Estimates, from a fitted model

# ML-estimated electronic dielectric constant
Sc2NiO4: 4.07
Mg₀.₆Zn₀.₄Se: 4.82
Ca₂SeBr₈: 3.78
ZrSeO (No. 198): 7.3
PtCr2Se4: 14.7
Ca2SrB0.92Ga0.08N3 (P4/mmm): 4.60
Yb0.8Pr0.2F3: 2.38
F₁₅Ga₂K₉: 1.90
Al0.12Sn0.0228Ga0.3572In0.5As: 11.2
Br₇N: 5.3
Na₄Zn₃S₃Co₂Se₄: 4.94
Ga3AsS3: 6.6
Na₂Rh₃Cl₁₁: 4.00
S0.42Mn0.58O2: 2.82
La₂RhCoO₆: 6.7
TiS₂Ag (No. 164): 12.6
P₀.₉₈₈As₀.₀₁₂: 9.8
MgLu2Cu2O6: 4.98
Si₃(SbO₃)₄ (No. 220): 3.61
K2HgF4: 2.20
Cr₄AsO₈: 4.63
Sn₀.₉Y₀.₁O₁.₉: 3.95
Cd₀.₇₄Zn₀.₂₆O (No. 225): 5.1
TlInO₂: 5.8